A fitted model's guesses for possibly hypothetical materials.

| Formula | Method | Interfacial energy per unit area (γ_int) [J/m^2] |
|---|---|---|
| PdSn on Ga2AsSb(001) | ML-DFT-r2SCAN | 0.7 |
| Pd2Si on AlP(110) | ML-DFT-r2SCAN | 1.1 |
| BeCo on AlN(0001̄) | ML-DFT-r2SCAN | 2.0 |
| Zr5Si3 on BP(001) | ML-DFT-r2SCAN | 1.0 |
| Zr₃Ir on β-Ga₂O₃(2̄01) | ML-DFT-r2SCAN | -4.3 |
| Sc3CoC4 on ZnTe(110) | ML-DFT-r2SCAN | 0.0 |
| VIr on In2AsP(110) | ML-DFT-r2SCAN | 1.0 |
| Ti₃Au on F-terminated diamond(001) | ML-DFT-r2SCAN | -2.1 |
| ScSi on InGaAs₂(110) | ML-DFT-r2SCAN | -0.2 |
| CuSe₂ on InP(001) | ML-DFT-r2SCAN | 0.1 |
| PtAl₂ on AlSb(110) | ML-DFT-r2SCAN | 0.8 |
| HfB₂ on GaP(001) | ML-DFT-r2SCAN | 1.6 |
| Y₂C on AlGaAs₂(001) | ML-DFT-r2SCAN | -1.5 |
| HfRh₃ on AlGaAs₂(001) | ML-DFT-r2SCAN | 0.4 |
| Y₂In on Si(111) | ML-DFT-r2SCAN | -0.3 |
| Sr on ZnO(101̄0) | ML-DFT-r2SCAN | -4.6 |